Calculated results with some random noise added

## HfZrO4 (Pc), Sc on Hf's site next to Y on Hf's site, an ordered alloy
approximate HSE06 results
remark: the host may rearrange around Sc_Hf–Y_Hf(+2); the host may rearrange around Sc_Hf–Y_Hf(+1)
(+1/+2) charge transition level above the VBM: 0.44 eV

## monoclinic HfO2 (P21/c), nearest-neighbor H(i)–O(i) pair
approximate HSE06 results
(+1/+2) charge transition level above the VBM: 0.64 eV

## c-Si, nearest-neighbor B(Si)–H(i) pair
approximate HSE06 results
binding energy E_b (energy cost of separating the pair) for Fermi level at the conduction band minimum: -0.05 eV

## β-Ga2O3 (C2/m), F on O's site next to Si on Ga's site
approximate HSE06 results
remark: F_O–Si_Ga(0) has rearranged away from the named sites; at or just beyond a band edge in HSE06
(0/+2) charge transition level above the VBM: 4.15 eV

## wurtzite GaN, nearest-neighbor Be(Ga)–Mg(Ga) pair
approximate HSE06 results
remark: the host may rearrange around Be_Ga–Mg_Ga(+1)
binding energy E_b (energy cost of separating the pair) for Be(Ga)^0 + Mg(Ga)^0 + h⁺ -> (Be(Ga)–Mg(Ga))^+1: 0.21 eV

## w-AlN, nearest-neighbor Ca(Al)–Hf(Al) pair
approximate HSE06 results
binding energy E_b (energy cost of separating the pair) for Ca(Al)^-1 + Hf(Al)^+1 -> (Ca(Al)–Hf(Al))^0: 0.67 eV

## monoclinic O2Zr, nearest-neighbor N(O)–Y(Zr) pair
approximate HSE06 results
binding energy E_b (energy cost of separating the pair) for N(O)^+2 + Y(Zr)^-1 -> (N(O)–Y(Zr))^+1: 0.52 eV

## 3C-CSi, nearest-neighbor Al(Si)–B(C) pair
approximate HSE06 results
remark: Al_Si(0) may not be converged
binding energy E_b (energy cost of separating the pair) for Al(Si)^0 + B(C)^0 -> (Al(Si)–B(C))^0: 1.23 eV